Output of a DFT surrogate for real and hypothetical materials (not simulated directly).

[ML-r²SCAN+D3] melt-quenched amorphous germanium-silicon-antimony-selenium (17 at.% Ge, 18 at.% Si, 21 at.% Sb and 44 at.% Se) (remark: a learned potential made the glass): estimated gap without tail states = 1.41 eV